Surrogate-model predictions

Calculations on Pm-3m NbIr3(100) on I-42m Cu2HgGeS4(110) with estimated r2SCAN+rVV10 (remark: this method failed a lab check: work of separation) yield a work of separation of 2.88 J/m².

Calculations on the Pd(111) [Fm-3m]/CuInSe2(110) [I-42d] interface with estimated r2SCAN+rVV10 (remark: this method failed a lab check: work of separation) yield a work of separation of 1.78 J/m².

With estimated r2SCAN+rVV10, we obtain for the CaMg2N2(0001) [P-3m1]/InN(0001)A [P63mc] interface a work of separation of 2.29 J/m².

With estimated r2SCAN+rVV10, we obtain for the Rh(100) [Fm-3m]/V3B2(110) [P4/mbm] interface a work of separation of 6.37 J/m².

Calculations on the CaNb2O6(100) [Pbcn]/As2Te3(001) [C2/m] interface with estimated r2SCAN+rVV10 yield a work of separation of 0.37 J/m².

Calculations on the BaSiO3(001) [P212121]/SrMg2N2(10-11) [P-3m1] interface with estimated r2SCAN+rVV10 yield a work of separation of 0.67 J/m².

Calculations on Pmmn Cu3Sn(001) on Pm-3m RuAl(111) with estimated r2SCAN+rVV10 yield a work of separation of 3.86 J/m².

Calculations on the TaO2(101) [P42/mnm]/ZrO2(210) [Pca21] interface with estimated r2SCAN+rVV10 (remark: this method failed a lab check: work of separation) yield a work of separation of 2.53 J/m².

Calculations on the Hf3Ge(100) [P42/n]/NbIr3(100) [Pm-3m] interface with estimated r2SCAN+rVV10 yield a work of separation of 5.45 J/m².

Calculations on the BaTe3(001) [P-421m]/ZnGa2Se4(001) [I-4] interface with estimated r2SCAN+rVV10 yield a work of separation of 0.56 J/m².

Calculations on the Pt(100) [Fm-3m]/WSi2(001) [I4/mmm] interface with estimated r2SCAN+rVV10 yield a work of separation of 5.34 J/m².

Calculations on the LaZn(110) [Pm-3m]/FePd(101) [P4/mmm] interface with estimated r2SCAN+rVV10 yield a work of separation of 2.82 J/m².